compound, symmetry, case, method, result
PbS, Cmcm, H interstitial defect, "ML-r²SCAN+rVV10, against HSE06's band edges", "defect's deepest level, from the nearer band edge 0.238 eV"
Nb3Ra12AsO22, P21, -, ML-r²SCAN, elastic constant (C11) 133 GPa
BiAs2Ru4, C2/c, -, ML-r²SCAN, interband ε2 (0.75 eV) 39.0
Hg3Te2Br2, I213, -, ML-r²SCAN+rVV10 and r²SCAN, strongest infrared line 79 cm-1
BeAlS3, Cm, temperature: 300 K, ML-r²SCAN, median lifetime (heat carriers) 17.4 ps
Fe2Rb6O5, C2/m, -, ML-r²SCAN, Curie Weiss temperature -377 K
PaIrNaSb3, P-1, -, ML-r²SCAN+rVV10 shifted to the HSE06 gap, onset of direct absorption at 10 per μm 1.17 eV
Ag15Na6Rb6K3P10, Cmc21, -, ML-r²SCAN + SOC, valence spin splitting 0.01 meV
TiP3N6, P21/c, -, ML-r²SCAN, distance to the next conduction band 0.01 eV
Sc4Pd2InTa4, C2/m, -, ML-r²SCAN, permittivity at 633 nm (ε1) -2.9
Sc4O, P-3m1, -, ML-r²SCAN, hydrostatic bulk modulus 78 GPa
Cu5La2Sb3, Ibam, -, ML-r²SCAN, interband ε2 (2 eV) 19.2
NbCaNaO4, Pnma, -, ML-r²SCAN, distance to the next conduction band 0.06 eV
GaLu2Cu3Se6, C2, Nb substituting for Cu, "ML-r²SCAN, against HSE06's band edges", "defect's deepest level, from the nearer band edge 0.76 eV"
Mg4SiGe, P4/mmm, -, ML-r²SCAN, elastic constant (C11) 131 GPa
NiLiRbF6, Imma, -, ML-r²SCAN+U, magnetisation 0.006 T
CrMnTa3Cs3Se10, P6322, -, ML-r²SCAN+rVV10, longitudinal sound speed 3.05 km/s
Sc4SbTe3, Cmmm, -, ML-r²SCAN+rVV10, lowest plasma frequency 3.90 eV
CsSbTe2, R-3m, -, ML-r²SCAN+rVV10 shifted to the HSE06 gap, birefringence at long wavelengths 0.56
Ni2Cu3V, Fd-3m, -, ML-r²SCAN, hydrostatic bulk modulus 190 GPa
In3Si2, R-3m, -, ML-r²SCAN, reflectance (650 nm) 69.8 %
V2SiRe, P63/mmc, -, ML-r²SCAN, interband ε2 (0.75 eV) 45.9
PbSe(110), Fm-3m, -, ML-r²SCAN+rVV10, tensile surface stress averaged over directions 0.17 N/m
GaAlMn4Si6, Cm, -, ML-r²SCAN, magnetic moment 0.001 μB/atom